Machine-learning estimates, not calculations

Formula	Functional	Remark	W_sep [J m-2]
C2/m Ti8Se3 (20-1)/Im-3m Ta (110) interface	ML-predicted r²SCAN+rVV10	-	4.24
Pm-3m ThTe (111)/I4122 CdAs2 (110) interface	ML-predicted r²SCAN+rVV10	this method failed a lab check: work of separation	1.99
Pm-3m PrHg (110)/I4/m Hf5Te4 (110) interface	ML-predicted r²SCAN+rVV10	-	1.32
Pm-3m CsAu (110)/I41/amd TiO2 (101) interface	ML-predicted r²SCAN+rVV10	-	0.49
Pm-3m VIr3(111) on P42/mnm MgH2(101)	ML-predicted r²SCAN+rVV10	this method failed a lab check: work of separation	2.57
C2/m Pt3Si (11-1)/I4/mcm TiSb2 (112) interface	ML-predicted r²SCAN+rVV10	-	2.59
Fm-3m TiN (100)/Cmcm BaCu4S3 (010) interface	ML-predicted r²SCAN+rVV10	this method failed a lab check: work of separation	0.59
P-3m1 La2O2Se(0001) on I4/mmm Ba2ZrO4(001)	ML-predicted r²SCAN+rVV10	-	0.62
P63/mmc PdTe (10-11)/Pnma PtSi (100) interface	ML-predicted r²SCAN+rVV10	-	1.86
Pm-3m Cu3Au (100)/Fm-3m Cs2SnCl6 (111) interface	ML-predicted r²SCAN+rVV10	this method failed a lab check: work of separation	1.06
R-3m Ti5Al2C3 (0001)/I41md NbP (103) interface	ML-predicted r²SCAN+rVV10	-	4.26
P6/mmm YCo5 (10-10)/P63/mmc K3Bi (10-11) interface	ML-predicted r²SCAN+rVV10	this method failed a lab check: work of separation	1.27